# Surrogate-model predictions for materials that may not exist (not first-principles results)

[ML-DFT-r2SCAN] ZnAl4As4Se (R3m): mean κ_lat at room temperature with no phonon–isotope scattering (r2SCAN phonon BTE) = 24.2 W m-1 K-1
[ML-r2SCAN+rVV10] Ca3SbP (Pnma), temperature: 300 K: phonon thermal conductivity of the isotopically pure crystal = 1.21 W m-1 K-1
[ML-r2SCAN+rVV10] LaPu2O6 (Cm), at 300 K: phonon thermal conductivity of the isotopically pure crystal = 5.8 W m-1 K-1
[ML-r2SCAN+rVV10] Cs8Zn6Cd2Te9S3 (P4mm): mean κ_lat at room temperature with no phonon–isotope scattering (r2SCAN phonon BTE) = 0.64 W m-1 K-1